compound  symmetry  functional  vibrational free energy (50 K) [meV/atom]
Rb2Se3  R-3  ML-r2SCAN+rVV10  16.1
Er3GaAg3Rh2  F-43m  ML-DFT-r2SCAN  18.5